Rough figures, taken from calculations and perturbed at random.

According to approximate HSE06, the migration barrier (along [0 0 1]) for interstitial Au (Auᵢ) diffusion in α-quartz SiO₂ (singly positive) equals 0.03 eV.
The approximate r2SCAN (Ansatz, on a learned potential's structure, grain ang: 15, mesh ang: 32, relaxed ang: 10) prediction for the segregation energy per defect of a Σ5(310) grain boundary in Mo with S in hole 1 and S in hole 3 is about -2.66 eV.
Evaluating the segregation energy (from the interior of Al0.5Ga0.5As) for Be in place of Al or Ga at the interface of Al0.5Ga0.5As on GaAs(001) (0.78×10¹⁴ per cm²) with approximate r2SCAN gives about -0.12 eV.
Checked the approximate r2SCAN solute-vacancy binding energy (positive if they attract) for diffusion of Ag-site Cu via Ag vacancies in Ag and got -0.01 eV.
For the segregation energy (from the interior of Ge) for an interfacial B_Ge or B_Si defect in the Ge/Si(111) heterostructure (2D concentration of 1.95×10¹⁴ atoms per cm²), the approximate r2SCAN value is 0.1 eV.
For a zinc divacancy in InGaZnO₄ (indium gallium zinc oxide) (#10, long-range-ordered alloy) (remark: v_Zn–v_Zn(0) can rearrange into a lower defect; v_Zn–v_Zn can rearrange into a lower defect; the host may rearrange around v_Zn(0)), the binding energy (positive if they attract) (between neutral defects) at the approximate HSE06 level of theory is 2.21 eV.
For a system consisting of Mg on Al's site next to Zn on Al's site in α-Al2O3 (R-3c), the approximate HSE06 transition level below conduction band (-1/-2) is about 6.3 eV.
This section concerns 1L-ZrNCl/1L-HfSeS, whose electron barrier from the lower sheet into the upper in approximate r2SCAN+rVV10 with HSE06 band edges is about 0.69 eV.
For the complex formed by a N dopant on a Se site and a N dopant on a Se site in 2H-WSe₂ (remark: N_Se–N_Se(-1) has its parts in two layers; N_Se–N_Se(-2) has its parts in two layers), the transition level above valence band (-1/-2) at the approximate r2SCAN level of theory is about 0.38 eV.
